Estimates, from a fitted model

Columns: ML-estimated Young's modulus [gigapascals]; ML-estimated average atomic volume [Å³]; ML-estimated bulk modulus [GPa]; ML-estimated Vickers hardness [GPa]
Cu3W0.2Mo1.8H2O10, 72, 12.24, 57, 4.20
Dy3Nb0.2Ta0.8O7, 210, 13.28, 148, 8.9
B4N, 490, 7.24, 213, 37.5
Y2Mn3Ag9P7 [P-6], 100, 17.47, 91, 2.89
Ti0.885Cr0.1086Fe0.0034O0.0018, 110, 16.83, 108, 2.89
ErSb2Ge2, 90, 24.2, 66, 3.40
Ta0.72V0.28C [Fm-3m], 500, 10.63, 323, 32.4
TaOGa, 240, 12.96, 204, 7.7
Ca3CrN4 [Pmn21], 110, 14.94, 90, 6.7
Ti6Be2Sn3C4, 240, 13.48, 148, 4.74
Ir0.85Rh0.15, 500, 14.05, 334, 1.73
Ti0.8W0.2C [Fm-3m], 500, 10.33, 272, 34.0
Pt0.73Pd0.27, 170, 14.94, 261, 0.75
Cd0.04Mg0.96, 48, 23.1, 35.8, 0.64
Ti3CaAs2, 140, 18.60, 93, 6.8
Yb1.07Al0.93Si2O7 [C2/m], 210, 11.51, 158, 12.4
Li3NiO2 [Pnma], 120, 9.47, 74, 4.50
AsNbCr2O8, 210, 11.24, 132, 11.8
CsAg2AlO3, 42, 18.61, 51, 3.26
Ta2SiN, 340, 13.01, 272, 11.2
Dy3BMoO9, 150, 12.09, 128, 7.8
AsAuMn2, 79, 17.04, 78, 2.72
Er0.6603Eu0.0067Yb0.667Lu0.667Si2O7, 190, 12.62, 154, 10.7
RbSrFe4As4, 80, 20.4, 55, 4.28
Zr2V8In9N, 170, 17.57, 130, 4.22
Co3Ge0.2Ni1.8, 210, 11.13, 196, 2.71
SrCaAl4O8, 140, 12.83, 101, 8.0
Ba2Al3Cr, 60, 26.4, 39.5, 3.18
Dy3Ta0.63Nb0.37O7, 200, 13.30, 147, 8.8
NdYbO3, 190, 14.14, 150, 8.5
Ti6SiNiN4, 310, 11.17, 214, 10.4
Mg17Ge4, 64, 21.4, 47.2, 3.10